formula, functional, remark, result
"film of orthorhombic perovskite NdGaO3(001) on cubic ZnTe(100), coincidence cell 2", ML-r2SCAN+rVV10 with HSE06 band edges, 4f levels left out, Ev(NdGaO3) - Ev(ZnTe) -3.13 eV
film of rhombohedral KDyS2(10-11) on hexagonal AgCoO2(10-10), ML-r2SCAN+rVV10 with HSE06 band edges, 4f levels left out, Ev(KDyS2) - Ev(AgCoO2) 0.27 eV
"R-3m RbSmO2(10-14) on Fm-3m PbSe(100), fit 3", ML-r2SCAN+rVV10 with HSE06 band edges, 4f levels left out, Ev(RbSmO2) - Ev(PbSe) -1.85 eV
Pnma GdScO3(110) on R-3m BaTiF6(01-12), ML-r2SCAN+rVV10 with HSE06 band edges, 4f levels left out, Ev(GdScO3) - Ev(BaTiF6) 3.55 eV